Surrogate-model predictions

{"compound": "orthorhombic CaTi₂O₄(010) with a δ-TaNi₃(100) overlayer", "method": "ML-predicted r²SCAN+rVV10", "work of separation W_sep [J m-2]": 2.6}
{"compound": "cubic Ba₂MgWO₆(100) with a fcc Cu(100) overlayer", "method": "ML-predicted r²SCAN+rVV10", "remark": "this method failed a lab check: work of separation", "work of separation W_sep [J m-2]": 1.2}
{"compound": "Pm-3m LiTl(110) on R-3m CuInO2(01-12)", "method": "ML-predicted r²SCAN+rVV10", "remark": "this method failed a lab check: work of separation", "work of separation W_sep [J m-2]": 1.2}
{"compound": "Fm-3m TiN(100) on Pmn21 Ag3PS4(100)", "method": "ML-predicted r²SCAN+rVV10", "remark": "this method failed a lab check: work of separation", "work of separation W_sep [J m-2]": 0.9}
{"compound": "TiAl(101) on AlN(11−20) (wurtzite structure)", "method": "ML-predicted r²SCAN+rVV10", "remark": "this method failed its lab check", "work of separation W_sep [J m-2]": 2.3}
{"compound": "Immm V3B4(001) on I4/mmm In(110)", "method": "ML-predicted r²SCAN+rVV10", "work of separation W_sep [J m-2]": 3.1}
{"compound": "I-42d AgInS2(110) on P-3m1 CaMg2N2(10-11)", "method": "ML-predicted r²SCAN+rVV10", "work of separation W_sep [J m-2]": 0.8}
{"compound": "cubic FeSi(100) with a tetragonal WB(001) overlayer", "method": "ML-predicted r²SCAN+rVV10", "remark": "this method failed a lab check: work of separation", "work of separation W_sep [J m-2]": 4.5}
{"compound": "R-3m B13C2(01-15) on R-3 CaSnO3(01-12)", "method": "ML-predicted r²SCAN+rVV10", "remark": "this method failed a lab check: work of separation", "work of separation W_sep [J m-2]": 2.5}
{"compound": "tetragonal MoO₂(100) with a tetragonal Nb₅Si₃(110) overlayer", "method": "ML-predicted r²SCAN+rVV10", "work of separation W_sep [J m-2]": 2.7}
{"compound": "hexagonal Ho(101̄0) with a cubic La(110) overlayer", "method": "ML-predicted r²SCAN+rVV10", "work of separation W_sep [J m-2]": 2}
{"compound": "cubic ScAuSn(110) with a tetragonal InGaP₂(112) [zincblende (110)] overlayer", "method": "ML-predicted r²SCAN+rVV10", "work of separation W_sep [J m-2]": 1.5}
{"compound": "cubic Pd₁₆S₇(110) with a tetragonal ZrSiS(001) overlayer", "method": "ML-predicted r²SCAN+rVV10", "work of separation W_sep [J m-2]": 1.5}
{"compound": "K(110) deposited on VN(110)", "method": "ML-predicted r²SCAN+rVV10", "remark": "this method has passed no lab check, and failed one on pairs that react", "work of separation W_sep [J m-2]": 1.1}
{"compound": "Fe2P-type Pd₂Si(0001) with a β-DyH₂(111) overlayer", "method": "ML-predicted r²SCAN+rVV10", "work of separation W_sep [J m-2]": 2.8}
{"compound": "R-3m PdCoO2(0001) on R-3m Ti5Al2C3(0001)", "method": "ML-predicted r²SCAN+rVV10", "work of separation W_sep [J m-2]": 7}